crystal & symmetry & functional & remark & result \\
\hline
TcAl3O9 & C2 & ML-r2SCAN & - & effective hole mass 6.3 mₑ \\
KNb$_{0.5}$Ta$_{0.5}$O$_{3}$/Ba$_{0.5}$Sr$_{0.5}$Zr$_{0.75}$Sn$_{0.25}$O$_{3}$ interface, pseudomorphic on BiLuO$_{3}$(001) & - & an ML model of a dielectric-dependent hybrid with spin–orbit coupling & this method failed a lab check & VBO (first layer − the second layer) 0.64 eV \\